Estimated by a model fitted to DFT

Calculations on Bi2Te2Se (0001)/Si (111) with surrogate r2SCAN+rVV10 yield a work of separation of 0.91 J/m².
Calculations on P-62m Pd2Si(11-21) on Pm-3m LiTl(111) with surrogate r2SCAN+rVV10 yield a work of separation of 1.77 J/m².
Calculations on P63/mmc Ti2GaC(0001) on P212121 BaSiO3(001) with surrogate r2SCAN+rVV10 (remark: this method failed a lab check: work of separation) yield a work of separation of 1.09 J/m².
Calculations on Cu2ZnSiS4 (010)/SnS2 (0001) with surrogate r2SCAN+rVV10 yield a work of separation of 0.37 J/m².
With surrogate r2SCAN+rVV10, we obtain for CoSi2 (111)/LuS (100) a work of separation of 1.98 J/m².
With surrogate r2SCAN+rVV10, we obtain for V2C (010)/ε-GaSe (0001) (remark: this method failed a lab check: work of separation) a work of separation of 1.21 J/m².
Calculations on TiW (110) [bcc (110)]/AgInTe2 (110) with surrogate r2SCAN+rVV10 (remark: this method failed a lab check: work of separation) yield a work of separation of 2.3 J/m².
Calculations on RbDyS2 (10-14)/RbLuO2 (10-14) with surrogate r2SCAN+rVV10 yield a work of separation of 0.8 J/m².
With surrogate r2SCAN+rVV10, we obtain for Co2MnSi (110)/LaTaO4 (100) (remark: this method failed a lab check: work of separation) a work of separation of 1.07 J/m².
Calculations on Be (0001)/Rb2O (100) with surrogate r2SCAN+rVV10 (remark: this method failed a lab check: work of separation) yield a work of separation of 0.63 J/m².
With surrogate r2SCAN+rVV10, we obtain for a film of Mo (110) on WC-terminated ζ-Fe2N-structured W2C (110) (remark: this method has passed no lab check, and failed one on pairs that react) a work of separation of 5.2 J/m².
With surrogate r2SCAN+rVV10, we obtain for PdTe2 (0001)/K2PdCl4 (100) (remark: this method failed a lab check: work of separation) a work of separation of 0.16 J/m².
Calculations on Pmn21 Ag3PS4(010) on P41212 TeO2(100) with surrogate r2SCAN+rVV10 yield a work of separation of 0.21 J/m².
With surrogate r2SCAN+rVV10, we obtain for PtSn2 (110)/Ni3C (10-14) a work of separation of 3.31 J/m².
Calculations on Cu2GeSe3 (010)/Li2Te (110) with surrogate r2SCAN+rVV10 yield a work of separation of 0.39 J/m².
Calculations on Nb (110)/Rh (110) with surrogate r2SCAN+rVV10 yield a work of separation of 5.76 J/m².
Calculations on MoP (0001)/YGa2 (10-11) with surrogate r2SCAN+rVV10 yield a work of separation of 3.61 J/m².
With surrogate r2SCAN+rVV10, we obtain for ScB12 (100)/Bi2GeO5 (100) (remark: this method failed a lab check: work of separation) a work of separation of 2.45 J/m².
With surrogate r2SCAN+rVV10, we obtain for a film of Ta (110) on CuAl2-structured Ta2Si (112) (remark: this method has passed no lab check, and failed one on pairs that react) a work of separation of 4.68 J/m².
With surrogate r2SCAN+rVV10, we obtain for Pm-3m TaIr3(111) on Fm-3m SrTe(100) (remark: this method failed a lab check: work of separation) a work of separation of 1.43 J/m².
With surrogate r2SCAN+rVV10, we obtain for RbTmS2 (10-14)/AlN (11-20) a work of separation of 0.89 J/m².
With surrogate r2SCAN+rVV10, we obtain for Pt3Ge (112)/HfGeTe4 (010) (remark: this method failed a lab check: work of separation) a work of separation of 0.92 J/m².
Calculations on Ti2AlN (0001)/HoRh (111) with surrogate r2SCAN+rVV10 yield a work of separation of 4.06 J/m².
Calculations on Pm-3n Cr3Si(100) on Cmcm TiSi2(010) with surrogate r2SCAN+rVV10 yield a work of separation of 3.9 J/m².